Task: estimate the ML-r²SCAN+rVV10 with HSE06 band edges result for single-layer Bi2Te3 on a RuAl (110) electrode (remark: this method failed a lab check).
Answer: n-SBH -0.53 eV

Task: estimate the ML-r²SCAN+rVV10 result for Rb2HfSnI2O12 (P21, #4).
Answer: estimated band-gap energy 2.49 eV

Q: What does ML-RPBE give for the (103) surface of Sc12Ni5Bi (Immm, #71)?
A: The carbon adsorption energy calculated with the RPBE functional is 0.90 eV.

Q: What does ML-HSE06 give for amorphous Si–Al–Y–O (28.2 at.% Si, 3.8 at.% Al, 2.4 at.% Y and 65.6 at.% O) (remark: a learned potential made the glass)?
A: The estimated gap with tail states is 6.07 eV.

Task: estimate the ML-r2SCAN result for Nb6Mn5Ru (Immm).
Answer: enthalpy of formation -0.04 eV per atom

Task: estimate the ML-r2SCAN result for Sc6Co2Rh (P-62m).
Answer: K0 83 GPa

Task: estimate the ML-HSE06 result for the (10-10) surface of RbCeSeS (R3m, #160) (from the bulk band edges).
Answer: ionization energy 4.02 eV

Q: What does ML-r²SCAN+rVV10 give for single-layer SnO on a NbN (100) electrode?
A: The unrelaxed W_sep is 1.16 J m⁻².

Task: estimate the ML-r²SCAN+D3 result for amorphous GeSiSbSeS (atomic ratio Ge:Si:Sb:Se:S = 17:21:12:35:15) (remark: a learned potential made the glass).
Answer: estimated band gap Eg excluding band-tail states 1.62 eV

Q: What does ML-r2SCAN give for MoN2H2 (R3m, #160) (remark: without LO-TO splitting)?
A: The highest optical phonon frequency at Γ is 2985 cm^-1.

Task: estimate the ML-r²SCAN+rVV10 result for monolayer PtS2 on Ir(111).
Answer: unrelaxed W_sep 1.78 J m⁻²

Task: estimate the ML-r²SCAN+rVV10 result for amorphous Sc43Ga39Sb18 oxide (remark: a learned potential made the glass).
Answer: elastic modulus 121 GPa

Task: estimate the ML-r²SCAN with HSE06's shift result for amorphous SnGeTe (atomic ratio Sn:Ge:Te = 35:20:45) (remark: a learned potential made the glass; this method failed a lab check).
Answer: estimated optical band gap Eg from the Tauc plot 0.34 eV

Task: estimate the ML-r2SCAN result for TiFeNiRh (Pmmm).
Answer: ħω_p 4.43 eV

Q: What does ML-r2SCAN give for Ca3Rh2Ge2 (C2/m, #12)?
A: The K0 is 65 GPa.

Q: What does ML-r2SCAN give for the (100) surface of CuSiGe4S5 (I4/mcm)?
A: The surface energy is 0.19 J m⁻².